Y8CP3S3 (R-3m); ML-DFT-r2SCAN; plasma frequency ωp: 3.1 eV
Si0.15625Ge0.71875Sn0.125/Ga0.6875Al0.3125As heterojunction on a (001) Si0.1875Ge0.8125 substrate; ML-HSE06+SOC (remark: this method failed a lab check); conduction band discontinuity ΔEc (positive if higher in the second layer): 0.2 eV
Cs6K3TaV2Te12 (I-42m), (101) surface, from the bulk band edges; ML-DFT-HSE06; ionization energy: 4.4 eV
amorphous Zn46In30Se24 oxide; ML-r2SCAN+rVV10 (remark: a learned potential made the glass); mass per unit volume: 5.7 g/cc
amorphous SiO2/HfO2 stack with an oxide layer whose cations are 75% thallium and 25% tin; ML-DFT-r2SCAN (remark: a learned potential made the glass; this method failed a lab check; the HfO2 is largely crystalline); change in threshold voltage: -0.96 V
RbBa2BiO5 (Immm); ML-r2SCAN+rVV10; predicted bandgap: 1.9 eV
BaHfWO6 (Pnnm), H in an interstitial position (H(i)); an ML model of the study of a defect (r2SCAN, against HSE06's band edges) (remark: further charges may be stable); defect formation energy at mid-gap under the most favorable growth conditions: -0.2 eV
BaNiSb (P213); ML-DFT-r2SCAN; bulk modulus B: 55 GPa
Si0.59375Ge0.28125Sn0.125/MgS heterojunction on a (001) Si0.5Ge0.5 substrate; ML-HSE06+SOC (remark: this method failed a lab check); valence band discontinuity ΔEv (positive if higher in the first layer): 2.5 eV
Ni2GeO4 (Cmmm), (201) surface; ML-RPBE; ΔE_H (RPBE): -0.2 eV
Ba2CuSb (Fm-3m), Sn-for-Sb substitution (Sn(Sb)); ML-DD-RSH-CAM (remark: further charges may be stable); (+/0) charge transition level above the VBM: 0.0 eV
Te-Ge-Ga glass (14 at.% Ge and 6 at.% Ga, balance Te); ML-r2SCAN+D3 (remark: a learned potential made the glass); formation energy per atom: 0.0 eV atom⁻¹